Predictions of a model fitted to DFT for known or invented materials (not first-principles results)

Ca2Cu3Ga4 (space group Fmmm); ML-r²SCAN; R at λ = 650 nm: 71.5 %
AgCuAl2Te4 (space group I-42m); ML-r2SCAN shifted to the HSE06 gap; direct absorption coefficient at 589 nm: 4.2 per μm
Th4As3Te (space group Cmmm); ML-r²SCAN; ε″ (interband, 3 eV): 7.8
Ba5Ti4Ge(BO3)10 (space group R-3c); ML-r2SCAN+rVV10; C44: 32.0 GPa
C2H4LiN5O6 (space group C2/c); ML-r2SCAN+rVV10; predicted band gap volume deformation potential: 1.24 eV
amorphous Y70In26B4; ML-r²SCAN (remark: a learned potential made the glass); average bond length: 3.300 Å
(100)-oriented cotunnite-type CaF2 surface; ML-r²SCAN; isotropic surface stress f (tensile positive): 0.79 N/m
Ca2ZnGa3 (space group Pmn2_1); ML-r²SCAN; theoretical density: 4.60 g/cm^3
La6RhCu5 (space group Immm); ML-r²SCAN; ε″ (interband, 0.75 eV): 32.9
WMo3Se2S6 (space group P-6m2); ML-r2SCAN+rVV10 shifted to the HSE06 gap; n(E ⊥ c) at 589 nm: 4.90
BaCaMnO3 (space group Cmcm); ML-r2SCAN+rVV10; predicted lowest direct bandgap: 1.83 eV
LiAlCr4Te8 (space group F-43m); ML-r²SCAN; spacing of the two lowest conduction bands in the spin channel of the CBM: 0.28 eV